Machine-learning estimates for real and hypothetical materials

formula & space group & system & method & remark & result \\
\hline
glassy 94SnO2·6ZnO & - & - & ML-r²SCAN+rVV10 & a learned potential made the glass & density 6.5 g/cm3 \\
monoclinic CsNp2O7 & P2/m & - & ML-DFT-r2SCAN & - & shear modulus of elasticity 23 GPa \\
AlSb(110) [F-43m]/WS2(0001) [P63/mmc] junction & - & - & ML-r²SCAN+rVV10 with HSE06 band edges & - & valence band offset ΔEv (positive if lower in WS2) 0.4 eV \\
In0.5625Ga0.4375As0.0625Sb0.9375/AlSb0.375As0.625 interface, strained to InAs (001) & - & - & ML-HSE06+SOC & this method failed a lab check & conduction band offset ΔEc (positive if lower in In0.5625Ga0.4375As0.0625Sb0.9375) 0.2 eV \\
Sn8SbAs7 & F-43m & interstitial Sb & ML-DFT-HSE06 & further charges may be stable & acceptor level (0/−) above Ev 0.4 eV \\
La2NbIr4As3 & P-4m2 & - & ML-DFT-r2SCAN & - & estimated Eg 0.0 eV \\
monoclinic Ga10O20PtSr3 & C2/m & Ga and Pt on each other's sites, charge: 0 & ML-DFT-r2SCAN & - & site-exchange energy for two neighboring atoms 0.5 eV \\
tetragonal O3PbTi & P4mm & point defect Mo_Ti & ML-DFT-HSE06 & further charges may be stable & donor level (+/0) above Ev 1.9 eV \\
amorphous Ag89Mg11 oxide & - & - & ML-DFT-r2SCAN & a learned potential made the glass & static relative permittivity 17 \\
Gd(HSeO3)(SeO3)·2H2O & P212121 & - & ML-r²SCAN+rVV10 & - & hole eff. mass 8 m_e \\
hexagonal KNbTe2(10-10) surface & P63/mmc & from the bulk band edges & ML-DFT-r2SCAN & - & VBM depth below vacuum 3.4 eV \\
interface between Pt3Zn and InP(001) & - & - & ML-r²SCAN with HSE06 band edges & this method failed a lab check & electron Schottky barrier 0.4 eV \\
crystalline TaZrC2 on amorphous ZrO2 & - & - & ML-DFT-r2SCAN & a learned potential made the glass; this method failed a lab check & eWF 3.9 eV \\
glassy 37Nb2O5-53.4TiO2-9.6WO3 (mol%) & - & - & ML-r²SCAN+rVV10 & a learned potential made the glass & density 4.3 g/cm3 \\
HfFe4Co2PdRh16 & P4mm & - & ML-DFT-r2SCAN & - & estimated Eg 0.0 eV \\
glassy 66.7SiO2-33.3Sc2O3 (mol%) & - & - & ML-DFT-HSE06 & a learned potential made the glass & estimated energy gap including band tails 5.6 eV \\
AgTaO3/Pb0.5Sr0.5HfO3 interface, strained to Ba0.5Sr0.5HfO3 (001) & - & - & an ML model of a dielectric-dependent hybrid+SOC & this method failed a lab check & conduction band offset ΔEc (positive if lower in AgTaO3) 1.4 eV \\
lead in silver at 850 K & - & - & ML-DFT-r2SCAN & - & free energy of solute segregation to grain boundaries -0.3 eV \\
Cr(110) on a Si-terminated X1 oxyorthosilicate-structured La2SiO5(010) substrate & - & - & ML-r²SCAN+rVV10 & this method failed a lab check & ideal work of separation (W_sep) 1.4 J/m2 \\
monoclinic Ca2O6SnTi & C2/m & - & ML-DFT-HSE06 & - & high-frequency dielectric constant 4.2 \\
CaTiO3/PbSnO3 interface, strained to YLuO3 (001) & - & - & an ML model of a dielectric-dependent hybrid+SOC & this method failed a lab check & valence band offset ΔEv (positive if lower in PbSnO3) -0.4 eV \\
Co5As2 & P63cm & (11-20) surface & ML-DFT-r2SCAN & - & surface formation energy 1.2 J/m2 \\
monoclinic FH2O2Y & P21/m & - & ML-r²SCAN and r²SCAN+rVV10 & - & high-frequency dielectric constant 2.9 \\
tetragonal Au2GaTa2Zr & I4mm & - & ML-DFT-r2SCAN & - & estimated Eg 0.0 eV \\
tetragonal Bi2O6V & P42/mnm & point defect v_V⁰, V-rich & ML-r²SCAN+U & - & formation energy 9.8 eV \\
glassy Ge34As13Se53 & - & - & ML-r²SCAN+rVV10 & a learned potential made the glass & density 4.5 g/cm3 \\
triclinic Mo7Ni24O48Te & P1 & - & ML-DFT-r2SCAN & - & B0 146 GPa \\
orthorhombic NiRu5(011) surface & Pmmn & - & ML-DFT-r2SCAN & - & E_vac − EF 4.7 eV \\
interface between NbSn2 and 3C-SiC(001) & - & - & ML-r²SCAN with HSE06 band edges & this method failed a lab check & electron Schottky barrier 0.4 eV \\
C2H7O2N3 & P-1 & - & ML-r²SCAN+rVV10 & - & estimated Eg 4.6 eV \\
In0.25Ga0.75As0.3125Sb0.6875/AlSb0.4375As0.5625 interface, strained to InAs (001) & - & - & ML-HSE06+SOC & this method failed a lab check & valence band offset ΔEv (positive if lower in AlAs0.5625Sb0.4375) 0.5 eV \\
SrBe8As2P4 & I-4m2 & - & ML-r²SCAN+rVV10 & - & estimated Eg 0.7 eV \\